These calculated values have been blurred a little, so none is exact.

Note on Nb substituting for Sn paired with Zn substituting for Sn in cassiterite (tin dioxide): Eb (positive if bound) for neutral pair from neutral constituents with approximate HSE is 2.95 eV.
Approximate r²SCAN+rVV10 | Ga(010) on ThO2(111) (fluorite structure) (remark: this method failed a lab check: a work of adhesion's change between two substrates) | work of separation W_sep | 0.33 J m⁻²
The approximate r²SCAN+rVV10 with HSE06 band edges prediction for the band offset VBM(HoAuSn) − VBM(BeO2H2) of a HoAuSn (110)/BeO2H2 (001) heterostructure (remark: 4f levels left out) is 5.3 eV.
Our approximate r²SCAN estimate of the shift in band alignment of AlAs with respect to GaAs for substitutional O on the As site at the AlAs/GaAs(001) interface (1.56×10¹⁴/cm²) (remark: a nearly equal site gives another shift) is about 0.03 eV.
Next is carbon sitting on arsenic or phosphorus sites where the In0.5Ga0.5As layer meets the underlying InP(001) (1.43×10¹⁴/cm²), where approximate r²SCAN puts the substitutional impurity energy on the phosphorus site in the sixth atomic plane of InP, referenced to the principal interface site at about 0.25 eV.
Checked the approximate HSE Eb (positive if bound) for EF at midgap for F on O's site next to In on Sn's site in α-SnO (P4/nmm) and got about 0.18 eV.
Turning to C substituting for Al paired with Ge substituting for Al in alpha-alumina (R-3c, #167) (remark: C_Al–Ge_Al(-2) has rearranged away from the named sites; the host may rearrange around C_Al–Ge_Al(-2)), the approximate HSE metastable ε(−/2−) − Ev amounts to 5.3 eV.
